Estimates from a network trained on simulations for possibly hypothetical materials:

We ran ML-r2SCAN+rVV10 on the (001) facet of CuS3Sc2SeTl (space group #10) and found that its valence band maximum below the vacuum level is 4.1 eV.